Formula & Functional & Ideal work of separation (unrelaxed) [J/m^2] \\
\hline
PdS2 monolayer on a graphite electrode & ML-r²SCAN+rVV10 & 0.3 \\
monolayer ZrSe3 on Ti2CCl2 & ML-r²SCAN+rVV10 & 0.3 \\
monolayer BiOI on NbS2 & ML-r²SCAN+rVV10 & 0.3 \\
GaS monolayer on a PdTe2 electrode & ML-r²SCAN+rVV10 & 0.2 \\
SnSe monolayer on a Pt (100) electrode & ML-r²SCAN+rVV10 & 2.7 \\
ZrSe2 monolayer on a Hf (10-10) electrode & ML-r²SCAN+rVV10 & 2.4 \\
MoSe2 monolayer on a TaSe2 electrode & ML-r²SCAN+rVV10 & 0.3 \\
InSe monolayer on a Cr (100) electrode & ML-r²SCAN+rVV10 & 5.0 \\